Surrogate-model predictions

With ML-r²SCAN+rVV10, we obtain for F-43m YNiBi(110) on R-3m NaInS2(10-14) a work of separation W_sep of 1.01 J/m2.

Calculations on a NiTe₂(0001)/Ga(100) stack with ML-r²SCAN+rVV10 yield a work of separation W_sep of 0.72 J/m2.